Values estimated by a neural network for materials that may not exist (not first-principles results)

When monoclinic Mo3Pd2P4 [C2/m] is calculated with ML-r2SCAN meta-GGA, the bulk modulus B is 186 GPa.